Properties predicted by machine learning for known or invented materials (not simulated directly)

Task: estimate the ML-r²SCAN result for Na₃Sr₅Nb₄Pb₄O₂₄ (P1).
Answer: predicted band gap 0.1 eV

Task: estimate the ML-r²SCAN result for the a-SiO₂/a-HfO₂ heterostructure with a ternary oxide interlayer of 75 cation% Tc and 25 cation% Be (remark: a learned potential made the glass; this method failed a lab check; the HfO2 is largely crystalline).
Answer: ΔV_th -0.15 V

Q: What does ML-r²SCAN give for the (0001) surface of Cs₆Hg₄Cd (P6₃mc)?
A: The surface energy per unit area is 0.1 J/m^2.

Q: What does ML-r2SCAN with HSE06 band edges give for PdTe₂ on 6H-SiC (0001̄) (remark: this method failed a lab check)?
A: The electron Schottky barrier is 1.3 eV.

Task: estimate the ML-r2SCAN+rVV10 with HSE06 band edges result for the TaC (100)–1L WSi₂N₄ interface (remark: this method failed a lab check).
Answer: electron Schottky barrier 0.4 eV

Task: estimate the ML-r2SCAN+rVV10 result for C₈H₇BrO₂Ru (P1̄).
Answer: ΔH_f -0.2 eV per atom

Q: What does ML-r²SCAN give for ScSi on O-terminated diamond (110)?
A: The interfacial energy σ is -4.1 J/m^2.

Q: What does ML-r²SCAN give for the (331) surface of Zr₂Pt (Fm3̄m)?
A: The electron work function is 3.7 eV.